Predictions of a model fitted to DFT for possibly hypothetical materials

a-SiO₂/GeO_x/a-HfO₂ (3.6×10¹⁴ Ge atoms/cm² in the interlayer) by ML-r2SCAN meta-GGA (remark: a learned potential made the glass; this method failed a lab check; the HfO2 is largely crystalline) => threshold voltage shift -0.060 V
rhombohedral KHfAsSe [R3m], (0001) surface by ML-r2SCAN+rVV10 => surface energy per unit area 0.64 J m-2
tetragonal KInS₂ [P4̄m2], V_S⁰ defect, S-rich by ML-r2SCAN meta-GGA => E_f 2.52 eV
hexagonal ErRh₂Te [P6₃/mmc] by ML-r2SCAN meta-GGA => plasma frequency ωp 3.72 eV
a-As₄₄S₅₁Se₅ by ML-r2SCAN+rVV10 (remark: a learned potential made the glass) => density ρ 3.33 g/cc
cubic LuNi₂ [Fd3̄m], (211) surface by ML-r2SCAN meta-GGA => surface energy per unit area 1.93 J m-2
monoclinic Mg₃Sb₂Se₆ [C2/m], Sn_Mg defect, in the growth that favours it most by ML-r2SCAN+rVV10 with HSE06 band edges (remark: further charges may be stable) => ΔHf (EF = E_VBM + Eg/2) 0.25 eV
tetragonal Cr₂FeRu₂ [P4/mbm], (201) surface by ML-r2SCAN meta-GGA => Ead of C using r²SCAN 1.31 eV